ML-r2SCAN meta-GGA predicts that RuAu4 (space group No. 127) has a states at Fermi level with spin-orbit coupling of 0.454 per eV per atom.
ML-r2SCAN meta-GGA gives Sr6AuZn (space group No. 139) a states at Fermi level with spin-orbit coupling of 0.93 per eV per atom.
ML-r²SCAN+rVV10 predicts that La5RuSn2 (space group No. 55) has a states at Fermi level with spin-orbit coupling of 0.79 per eV per atom.
ML-r2SCAN meta-GGA predicts that BaTm6Mn23In2Sn3 (space group Fm-3m) has a states at Fermi level with spin-orbit coupling of 0.66 per eV per atom.